Estimates, from a fitted model

# ML-estimated elastic stiffness constant C44 [GPa]; ML-estimated bulk modulus [GPa]; ML-estimated highest zone-centre phonon frequency [cm⁻¹]; ML-estimated thermal conductivity [W/(m K)]; ML-estimated melting point T_m [kelvins]
FeNiPt = 102 210 254 65 1600
HoNi2Al2C = 65 140 623 21.3 1700
TmVS4 = 22.1 58 468 2.24 1500
CaAgAsS3 = 18.9 42 368 0.68 980
Nd3EuTl3Te6Se = 19.4 31 162 0.61 1400
Rh5Ge3 = 79 200 291 7.0 1600
Sn(MoO4)2 = 31.8 44 997 3.86 1200
BaH3Na = 21.3 27 868 2.91 990
VGe4 = 81 110 285 12.4 1100
SeO = 11.8 19 676 3.74 500
ZrMnO3 = 69 160 665 3.90 2000
LiCoMnSe4 = 24.0 48 310 1.86 960
ZrAu = 79 140 178 36.9 1900
Nd1.8Ho0.2Au5F21 = 8.4 25 636 1.09 660
N3Cl = 3.11 7.1 1935 2.60 230
Ge7Ru6 = 106 180 308 5.1 1700
HoPt12 = 80 250 209 34.1 2000
Sr(AsO3)2 = 45.1 110 753 7.3 1500
Al2Ge3Mg3O12 = 86 160 913 4.30 1900
Fe0.85Mn0.15 = 118 140 310 34.5 1600
Rh0.05Ir0.95Br3 = 14.9 23 246 1.85 740
Ga0.7In0.3Sb [F-43m, No. 216] = 37.5 54 219 8.0 870
HoB2Ni2N = 74 200 977 22.4 1900
Si3N5 = 229 310 1045 88 1800